Machine-learning estimates, not calculations

surrogate r2SCAN gives B_int^+1 in HfSiO4 (space group I41/amd) (zircon-type) a kinetic barrier to long-range diffusion of 1.19 eV. ML-r2SCAN gives interstitially diffusing As, q = +1 in ZnTe (zinc-blende) a migration barrier of 0.38 eV. ML-HSE06 gives the Ru interstitial [+1] in In2O3 (space group Ia-3) (bixbyite) a migration barrier of 1.31 eV. ML-r2SCAN predicts that Re in interstitial configuration in the +3 charge state in HfO2 (space group P21/c) (monoclinic) has an energy barrier for diffusion (excluding formation) of 3.15 eV. ML-predicted r2SCAN predicts that W migration by the interstitial mechanism in SiC (space group F-43m) (3C, charge 0) has an energy barrier for diffusion (excluding formation) of 2.05 eV. ML-estimated r2SCAN gives the Pt interstitial in charge state +2 in orthorhombic Si2N2O a kinetic barrier to long-range diffusion of 0.87 eV. ML-predicted r2SCAN predicts that Si(i) carrying total charge +4 in Cu2O (cuprite) has an activation energy for migration of 1.25 eV. surrogate HSE06 predicts that interstitially diffusing Br in charge state -1 in GeO2 (space group P42/mnm) (rutile) has a migration barrier of 0.44 eV. ML-r2SCAN predicts that migration of interstitial beryllium in ZrO2 (space group P42/nmc) (tetragonal, charge +2) has a diffusion barrier of 1.17 eV. estimated r2SCAN gives the N interstitial in charge state +1 in rhombohedral LiTaO3 a migration energy of 1.27 eV. ML-r2SCAN gives the N interstitial, q = 0 in zinc-blende CdTe a migration barrier of 0.82 eV. estimated r2SCAN predicts that N_i carrying total charge +2 in InP (space group F-43m) (zinc-blende) has a diffusion barrier of 1.5 eV. ML-predicted r2SCAN predicts that the Ta interstitial in the +1 charge state in Sc2O3 (space group Ia-3) (bixbyite) has a long-range migration barrier of 2.18 eV. surrogate HSE06 predicts that migration of interstitial calcium in WS2 (space group P63/mmc) (bulk 2H, charge +2) has a migration barrier of 1.34 eV. ML-predicted r2SCAN gives vacancy-assisted Y on B sites (with V_B), q = +3 in zinc-blende BAs an activation energy for migration of 3.79 eV. estimated HSE06 gives Mn on interstitial sites in charge state +3 in rutile TiO2 a migration enthalpy of 1.04 eV. ML-r2SCAN gives Al_Si + V_Si complex in CoSi2 (space group Fm-3m) (fluorite-type) a migration enthalpy of 2.21 eV. estimated r2SCAN gives Ta in interstitial configuration in the 0 charge state in zinc-blende GaAs a migration barrier of 1.64 eV. surrogate r2SCAN gives Si_Al + V_Al complex in the -2 charge state in AlAs (space group F-43m) (zinc-blende) an energy barrier for diffusion (excluding formation) of 2.33 eV. ML-predicted r2SCAN gives Ag_Ir bound to a nearest-neighbour Ir vacancy in Ir (fcc) a migration barrier of 2.5 eV. surrogate r2SCAN predicts that Re hopping via vacancies in Ga2O3 (space group C2/m) (β-phase, on Ga's site, paired with a vacancy of Ga, charge -2) has a migration barrier of 2.81 eV. ML-r2SCAN predicts that Ag_C bound to a nearest-neighbour C vacancy in the 0 charge state in C (diamond-cubic) has an activation energy for migration of 7.92 eV. ML-predicted r2SCAN predicts that F_Ni + V_Ni complex in orthorhombic NiSi has a long-range migration barrier of 1.94 eV. ML-estimated r2SCAN predicts that mobile interstitial Sb in the +3 charge state in θ-Al2O3 has a long-range migration barrier of 1.44 eV.